Q: What does ML-r2SCAN+rVV10 give for melt-quenched amorphous C-N-Ge (40 at.% N and 12 at.% Ge, balance C, mass density 3.055 g cm⁻³) (remark: a learned potential made the glass)?
A: The tensile modulus is 392 GPa.

Q: What does ML-r2SCAN+rVV10 give for melt-quenched amorphous zinc gallium oxide (Zn0.57Ga0.43O1.215) (remark: a learned potential made the glass)?
A: The tensile modulus is 95 GPa.

Q: What does ML-r2SCAN+rVV10 give for melt-quenched amorphous hafnium niobium oxide (Hf0.73Nb0.27O2.135) (remark: a learned potential made the glass)?
A: The tensile modulus is 129 GPa.

Q: What does ML-r2SCAN+rVV10 give for amorphous Pb73Si27 oxide (remark: a learned potential made the glass)?
A: The tensile modulus is 36 GPa.